Machine-learning estimates, not calculations

GaAs, Ga–C defect pair (GaAs–CAs)
functional: estimated HSE06
association energy for (C<sub>As</sub>-Ga<sub>As</sub>)<sup>3-</sup> formed from C<sub>As</sub><sup>-</sup> + Ga<sub>As</sub><sup>2-</sup> (energy cost of separating the pair): -0.47 eV

baddeleyite-type HfO<sub>2</sub>, Be–Sn defect pair (Be<sub>i</sub>–Sn<sub>Hf</sub>)
functional: ML-HSE06
association energy for (Sn<sub>Hf</sub>-Be<sub>i</sub>)<sup>0</sup> formed from Sn<sub>Hf</sub><sup>0</sup> + Be<sub>i</sub><sup>0</sup> (energy cost of separating the pair): 1.25 eV

cubic BN, Be–Nb defect pair (Be<sub>i</sub>–Nb<sub>B</sub>)
functional: surrogate HSE06
association energy for (Nb<sub>B</sub>-Be<sub>i</sub>)<sup>4+</sup> formed from Nb<sub>B</sub><sup>2+</sup> + Be<sub>i</sub><sup>2+</sup> (energy cost of separating the pair): -1.82 eV

ordered Hf<sub>0.5</sub>Zr<sub>0.5</sub>O<sub>2</sub> [No. 7], Si–Ca defect pair (SiHf–CaZr), an ordered alloy
functional: surrogate HSE06
association energy for (Ca<sub>Zr</sub>-Si<sub>Hf</sub>)<sup>2-</sup> formed from Ca<sub>Zr</sub><sup>2-</sup> + Si<sub>Hf</sub><sup>0</sup> (energy cost of separating the pair): 0.58 eV